Rough figures, taken from calculations and perturbed at random.

Approximate r2SCAN meta-GGA | vacancy-mediated rhenium diffusion on the aluminum sublattice in fcc aluminium (Fm-3m) (remark: The lowest form has the vacancy as far from the guest as the definition allows, so they may repel, and be kept together only by the definition) | energy of the highest saddle point for an impurity jump | about 2.66 eV
Turning to monolayer SnSe2 on CoSi2(111), the approximate r²SCAN+rVV10 unrelaxed work of separation W<sub>sep</sub> amounts to about 1.5 J/m2.
Property: impurity segregation energy from the bulk; system: substitutional Sb on Ge site 3 of plane 4, with 1 Ge and 3 Si nearest neighbors, in sample 6 of an amorphous Ti<sub>0.50</sub>(Si,Ge)0.50 contact to Si<sub>0.5</sub>Ge<sub>0.5</sub>; approximate HSE06 + spin-orbit coupling value: -0.58 eV.
Modelling the In-on-Si defect in atomic layer 3 (site 1, next to 4 Si atoms) of the Si/amorphous Ti<sub>0.50</sub>Si<sub>0.50</sub> junction, wide sample 1 with approximate r²SCAN (VASP, relaxed), one finds that the change in electron barrier height (ΔΦ<sub>B</sub>,n) is 0.13 eV.
Turning to a substitutional S impurity (Ge or Si site) at the Si<sub>0.5</sub>Ge<sub>0.5</sub>-on-Si(001) interface (1.69 × 10¹⁴ atoms per square centimeter) (remark: the alloy is an ordered stand-in), the approximate HSE06 hybrid DFT ΔE vs. main interface site (Si site, atomic layer 1 of Si) amounts to 0.01 eV.
Approximate HSE06 hybrid DFT | F on O's site next to F on O's site in HfSiO4 (I41/amd) (remark: the host may rearrange around F_O–F_O(-2)) | metastable trap level E<sub>t</sub> − E<sub>v</sub> (-1/-2) | about 6.00 eV
The approximate r²SCAN+rVV10 data give the unrelaxed work of separation W<sub>sep</sub> for monolayer ZrSe3 on Cr(100) (remark: the sheet didn't stay whole) as 5.2 J/m2.
In the case of a silicon–tantalum defect pair (Si<sub>Hf</sub>–Ta<sub>Hf</sub>) in ordered Hf<sub>0.5</sub>Zr<sub>0.5</sub>O<sub>2</sub> (Pc, chemically ordered alloy) (remark: some electrons of Si_Hf–Ta_Hf(-2) may be the host's own), the metastable trap level E<sub>t</sub> − E<sub>v</sub> (-2/-3) from approximate PBE0 is about 6.23 eV.
For a strontium–yttrium defect pair (Sr<sub>Hf</sub>–Y<sub>Hf</sub>) in o-hafnium(IV) oxide (Pca2<sub>1</sub>) (remark: the host may rearrange around Sr_Hf–Y_Hf(+2); the host may rearrange around Sr_Hf–Y_Hf(+1)), approximate HSE06 hybrid DFT gives the trap depth E<sub>c</sub> − E<sub>t</sub> (+2/+1) as 5.96 eV.
This section concerns sample 3 of the Si<sub>0.5</sub>Ge<sub>0.5</sub>/amorphous Ti<sub>0.62</sub>(Si,Ge)0.38 junction with Si replaced by Sn at site 1 of plane 1 (neighbour shell of 3 Ti, 2 Ge and 1 Si), whose change in electron barrier height (ΔΦ<sub>B</sub>,n) in approximate r²SCAN (VASP, unrelaxed) is 0.0 eV.
